Surrogate-model predictions

monoclinic HfO2 in P21/c, one Al atom in place of a host Hf atom paired with Hf on the O sublattice at nearest-neighbour distance by ML-predicted HSE06 (remark: shallow levels aren't counted) → 0/-1 charge-state transition energy above the VBM 4.23 eV